Q: What does ML-r2SCAN give for tetragonal NaTlSrF₆ in I4̄2d?
A: The effective hole mass is 9 m₀.

Q: What does ML-r2SCAN give for GdHPo in P-6m2?
A: The effective hole mass is 0.4 m₀.

Task: estimate the ML-r2SCAN+rVV10 result for Sr4SbPCl2 in C2/c.
Answer: effective hole mass 1.3 m₀

Task: estimate the ML-r2SCAN result for rhombohedral MoSi₂N₄ in R3m.
Answer: effective hole mass 1.2 m₀